Task: estimate the ML-r²SCAN result for Ru2AlC [P63/mmc] (remark: without LO-TO splitting).
Answer: top optical phonon 644 cm-1

Q: What does ML-HSE give for Si3O4N2H2 [P21]?
A: The estimated band gap is 6.58 eV.

Q: What does ML-r2SCAN+rVV10 with HSE06 band edges give for InSe monolayer contacted by W(111) (remark: this method failed a lab check)?
A: The electron barrier is 1.03 eV.

Q: What does ML-r2SCAN+rVV10 give for AgF4Na [Cmc2_1]?
A: The mean electron mass is 4.1 m_e.

Q: What does ML-r2SCAN on a learned potential's paths give for V(O) migration in GdK5O4 [Pmmn] (ion charge: -2, path: the easiest)?
A: The migration barrier is 0.82 eV.

Q: What does ML-r²SCAN give for Al3AuMg6 [P6_3mc]?
A: The energy of formation is -0.13 eV/atom.

Task: estimate the ML-HSE06 with spin–orbit coupling result for Ge/Si0.5625Ge0.4375 on InSb(001) (remark: this method failed a lab check).
Answer: hole barrier from the first layer into the second 0.23 eV

Q: What does ML-r2SCAN+rVV10 with HSE06 band edges give for the Sr2PdO3(001)/SnSb2Te4(0001) heterojunction?
A: The valence offset (film less substrate) is -0.40 eV.

Task: estimate the ML-r²SCAN result for crystalline IrW on top of HfSiO4, with 7 O/nm² at the interface (remark: a learned potential made the glass).
Answer: unrelaxed work of separation 1.11 J/m²

Q: What does ML-HSE06 with spin–orbit coupling give for In0.1875Al0.3125Ga0.5As/Al0.1875Ga0.8125As on GaAs(001) (remark: this method failed a lab check)?
A: The hole barrier from the first layer into the second is 0.01 eV.

Q: What does ML-r2SCAN+rVV10 give for two-layer TaTe4I (remark: this method failed a lab check)?
A: The work of separation is 0.289 J/m².

Task: estimate the ML-r²SCAN result for Cu5S12Sc3SiSr3 [P-1].
Answer: mean electron mass 1.18 m_e